Neural-network predictions for known or invented materials (not simulated directly):

ML-r²SCAN run on Au3Mg2 (Immm) finished: Poisson's ratio = 0.364
ML-r²SCAN run on GaIn3Pt2Ca2 (Cm) finished: Poisson's ratio = 0.300
ML-r²SCAN run on Pd6La2Sb (C2/m) finished: Poisson's ratio = 0.383
ML-r²SCAN run on La2Ti5Mn3SiNi2 (I-4m2) finished: Poisson's ratio = 0.283
ML-r2SCAN+rVV10 run on C6H8Br10O10 (P-1) finished: Poisson's ratio = 0.271
ML-r²SCAN run on Sr3Zn3Sn2 (Cmcm) finished: Poisson's ratio = 0.224
ML-r2SCAN+U run on NiGeO4B (Pc) finished: Poisson's ratio = 0.292
ML-r²SCAN run on MoPt2Sn2Si (Pmc21) finished: Poisson's ratio = 0.315
ML-r²SCAN run on Gd2O4 (C2/m) finished: Poisson's ratio = 0.323
ML-r²SCAN run on TiSiNi4Bi2 (P-6m2) finished: Poisson's ratio = 0.352
ML-r²SCAN run on AgLa2Ir2 (P4/mbm) finished: Poisson's ratio = 0.385
ML-r²SCAN run on Np2CdMgO8 (Cmmm) finished: Poisson's ratio = 0.330
ML-r²SCAN run on Pt4Zn6Y5La9Ca6 (P4/mmm) finished: Poisson's ratio = 0.307
ML-r²SCAN run on TaCa3N3Cl2 (P63cm) finished: Poisson's ratio = 0.284
ML-r²SCAN run on Rh6PtNb9Se4 (I-4m2) finished: Poisson's ratio = 0.344
ML-r²SCAN run on BiMg2CaN (C2) finished: Poisson's ratio = 0.210